| Crystal | Space group | Theory | Total infrared intensity [km/mol] |
|---|---|---|---|
| AlHF2 | P63/mmc | ML-r2SCAN+rVV10 and r2SCAN | 2599 |